{"formula": "rock salt-type KCl(110) with a Ga(010) overlayer", "xc": "ML-r2SCAN+rVV10", "remark": "this method failed a lab check", "work of adhesion (at most twice the metal's surface energy) [J/m²]": 0.33}
{"formula": "Hf-terminated orthorhombic perovskite-type SrHfO3(010) with a Cd(0001) overlayer", "xc": "ML-r2SCAN+rVV10", "remark": "this method failed a lab check", "work of adhesion (at most twice the metal's surface energy) [J/m²]": 0.7}
{"formula": "Ni(001) on ZrC(110) (rock salt structure)", "xc": "ML-r2SCAN+rVV10", "remark": "this method failed a lab check", "work of adhesion (at most twice the metal's surface energy) [J/m²]": 4.4}
{"formula": "fluorite-type PbF2(111) with a Rh(001) overlayer", "xc": "ML-r2SCAN+rVV10", "remark": "this method failed a lab check", "work of adhesion (at most twice the metal's surface energy) [J/m²]": 1.0}
{"formula": "Co(0001) on KTaO3(110) (cubic perovskite structure)", "xc": "ML-r2SCAN+rVV10", "remark": "this method failed a lab check", "work of adhesion (at most twice the metal's surface energy) [J/m²]": 1.2}
{"formula": "tungsten carbide-type MoC(10−10) with a Li(110) overlayer", "xc": "ML-r2SCAN+rVV10", "remark": "this method failed a lab check", "work of adhesion (at most twice the metal's surface energy) [J/m²]": 1.1}
{"formula": "sinoite-type Si2N2O(010) with a Cu3Au(111) overlayer", "xc": "ML-r2SCAN+rVV10", "remark": "this method failed a lab check", "work of adhesion (at most twice the metal's surface energy) [J/m²]": 1.6}
{"formula": "rock salt-type LiF(001) with a CuPd(110) overlayer", "xc": "ML-r2SCAN+rVV10", "remark": "this method failed a lab check", "work of adhesion (at most twice the metal's surface energy) [J/m²]": 0.45}
{"formula": "TiAl(101) on MoC(10−10) (tungsten carbide structure)", "xc": "ML-r2SCAN+rVV10", "remark": "this method failed a lab check", "work of adhesion (at most twice the metal's surface energy) [J/m²]": 4.2}
{"formula": "Pt3Sn(111) on WSi2(001) (molybdenum disilicide structure)", "xc": "ML-r2SCAN+rVV10", "remark": "this method failed a lab check", "work of adhesion (at most twice the metal's surface energy) [J/m²]": 3.4}
{"formula": "TaN-terminated TaN(10−11) (tungsten carbide type) with a CuPd(110) overlayer", "xc": "ML-r2SCAN+rVV10", "remark": "this method failed a lab check", "work of adhesion (at most twice the metal's surface energy) [J/m²]": 3.3}
{"formula": "scheelite-type LiYF4(112) with a Ni(111) overlayer", "xc": "ML-r2SCAN+rVV10", "remark": "this method failed a lab check", "work of adhesion (at most twice the metal's surface energy) [J/m²]": 0.6}
{"formula": "Zn(0001) on TiO2-ended SrTiO3(001) (cubic perovskite structure)", "xc": "ML-r2SCAN+rVV10", "remark": "this method failed a lab check", "work of adhesion (at most twice the metal's surface energy) [J/m²]": 0.7}
{"formula": "Ta-terminated TaN(0001) (tungsten carbide type) with a Sc(0001) overlayer", "xc": "ML-r2SCAN+rVV10", "remark": "this method failed a lab check", "work of adhesion (at most twice the metal's surface energy) [J/m²]": 3.0}
{"formula": "monoclinic tungsten trioxide-type WO3(001) with a NiAl(110) overlayer", "xc": "ML-r2SCAN+rVV10", "remark": "this method failed a lab check", "work of adhesion (at most twice the metal's surface energy) [J/m²]": 0.9}
{"formula": "Ni(111) on SrMoO3(110) (cubic perovskite structure)", "xc": "ML-r2SCAN+rVV10", "remark": "this method failed a lab check", "work of adhesion (at most twice the metal's surface energy) [J/m²]": 2.1}
{"formula": "TiO2-terminated cubic perovskite-type BaTiO3(001) with a Rh(001) overlayer", "xc": "ML-r2SCAN+rVV10", "remark": "this method failed a lab check", "work of adhesion (at most twice the metal's surface energy) [J/m²]": 2.1}
{"formula": "Tl(0001) on MoN(10−10) (δ-MoN structure)", "xc": "ML-r2SCAN+rVV10", "remark": "this method failed a lab check", "work of adhesion (at most twice the metal's surface energy) [J/m²]": 0.9}
{"formula": "TiAl-terminated antiperovskite-type Ti3AlC(001) with a V(110) overlayer", "xc": "ML-r2SCAN+rVV10", "remark": "this method failed a lab check", "work of adhesion (at most twice the metal's surface energy) [J/m²]": 3.5}
{"formula": "Ir(001) on CoSi(110) (FeSi structure)", "xc": "ML-r2SCAN+rVV10", "remark": "this method failed a lab check", "work of adhesion (at most twice the metal's surface energy) [J/m²]": 4.7}
{"formula": "Co(0001) on WC-ended W2C(110) (ζ-Fe2N structure)", "xc": "ML-r2SCAN+rVV10", "remark": "this method failed a lab check", "work of adhesion (at most twice the metal's surface energy) [J/m²]": 4.3}
{"formula": "FeSi-type CoSi(110) with a Co(0001) overlayer", "xc": "ML-r2SCAN+rVV10", "remark": "this method failed a lab check", "work of adhesion (at most twice the metal's surface energy) [J/m²]": 3.7}
{"formula": "V-terminated A15-type V3Si(001) with a Cr(110) overlayer", "xc": "ML-r2SCAN+rVV10", "remark": "this method failed a lab check", "work of adhesion (at most twice the metal's surface energy) [J/m²]": 4.2}
{"formula": "Y-terminated aluminium diboride-type YB2(11−21) with an Ag(111) overlayer", "xc": "ML-r2SCAN+rVV10", "remark": "this method failed a lab check", "work of adhesion (at most twice the metal's surface energy) [J/m²]": 1.8}